Output of a DFT surrogate (not first-principles results).

In6Se7 (space group P21/m), Cl on Se's site by ML-r2SCAN+rVV10 with HSE06 band edges (remark: further charges may be stable) => E(0/−) - E$_{VBM}$ 0.4 eV
amorphous Fe69Si31 oxide by ML-r2SCAN+rVV10 (remark: a learned potential made the glass) => density ρ 3.9 g/cm^3
Li5MnO4 (space group Pmn21) by ML-r2SCAN+U (remark: without LO-TO splitting) => highest optical phonon frequency at Γ 696 1/cm
BaCa4Co2N4 (space group P4/ncc) by ML-DFT-r2SCAN => effective mass of electrons 1.9 m_0
InZn$_3$PS$_3$ (space group R3m, rhombohedral) by ML-DFT-r2SCAN => heat of formation -0.8 eV/atom
Li2AgCuS2 (space group Ibam) by ML-DFT-r2SCAN => shear elastic modulus 19 GPa
Si$_{21}$Y$_{8.5}$Ba$_{3.6}$P$_{2.5}$O$_{64.5}$ glass by ML-r2SCAN+rVV10 (remark: a learned potential made the glass) => density ρ 3.4 g/cm^3
W$_{11.8}$Hf$_{8.7}$La$_{8.1}$Al$_{2.5}$O$_{68.8}$ glass by ML-r2SCAN with HSE06's shift (remark: a learned potential made the glass; this method failed a lab check) => estimated Tauc-plot optical bandgap 4.4 eV
a-B$_{0.8}$Ta$_{0.2}$O$_{1.7}$/4H-SiC stack by ML-r2SCAN with hybrid band edges (remark: a learned potential made the glass; this method failed a lab check) => electron tunneling barrier 1.6 eV
GeTeSeS glass (atomic ratio Ge:Te:Se:S = 10:22:8:60) by ML-r2SCAN+D3 (remark: a learned potential made the glass) => energy of formation per atom 0.0 eV/atom
non-crystalline FeWTiB (atomic ratio Fe:W:Ti:B = 55:9:7:29) by ML-DFT-r2SCAN (remark: a learned potential made the glass) => ΔE$_{form}$ 0.0 eV/atom
non-crystalline TaAlTiSi (atomic ratio Ta:Al:Ti:Si = 33:23:15:29) by ML-DFT-r2SCAN (remark: a learned potential made the glass) => density ρ 8.4 g/cm^3
GaSb$_{0.875}$As$_{0.125}$/Al$_{0.0625}$In$_{0.9375}$P heterojunction grown on InAs(001) by ML-HSE06 + SOC (remark: this method failed a lab check) => conduction band lineup (In$_{0.9375}$Al$_{0.0625}$P measured from GaAs$_{0.125}$Sb$_{0.875}$) -0.2 eV
(011)-oriented Pb$_2$P$_2$S$_6$ surface (space group P2$_1$/c, monoclinic), from the bulk band edges by ML-DFT-r2SCAN => ionization potential (IP) 6.2 eV
Cd$_2$ZnMgS$_4$ (space group I$\bar{4}$2m, tetragonal) by ML-r2SCANh => low-frequency dielectric constant 8
Ag$_3$Sr$_4$Ge (space group Pmm2, orthorhombic) by ML-DFT-r2SCAN (remark: without LO-TO splitting) => highest optical phonon frequency at Γ 156 1/cm
cubic ScN(100)/fergusonite NdNbO$_4$(22$\bar{1}$) junction by ML-r2SCAN+rVV10 (remark: this method failed a lab check) => work of separation (WoS) 1.3 J/m^2
CoRe$_3$ (space group R$\bar{3}$m, rhombohedral) by ML-DFT-r2SCAN => heat of formation 0.1 eV/atom
Ba$_{29.4}$Al$_{16.5}$O$_{54.1}$ glass by ML-r2SCAN+rVV10 (remark: a learned potential made the glass) => ΔE$_{form}$ -3.1 eV/atom
Hf$_{17.8}$Al$_{9.4}$Si$_{7.7}$O$_{65.1}$ glass by ML-r2SCAN+rVV10 (remark: a learned potential made the glass) => density ρ 6.4 g/cm^3
La$_{12.5}$Si$_{11.5}$Nb$_{9.8}$O$_{66.2}$ glass by ML-r2SCAN+rVV10 (remark: a learned potential made the glass) => density ρ 4.7 g/cm^3
tetragonal Hf$_2$Si(001) deposited on rhombohedral Ca$_2$PI(0001) by ML-r2SCAN+rVV10 with HSE06 band edges (remark: this method failed a lab check) => n-type Schottky barrier height 0.8 eV
trigonal ordered Rb₁.₅Li₀.₅MoO₄ (space group P3̄m1) by ML-DFT-r2SCAN => effective mass of electrons 7 m_0
Ba2CaO3 (space group Immm) by ML-r2SCAN+rVV10 => heat of formation -2.9 eV/atom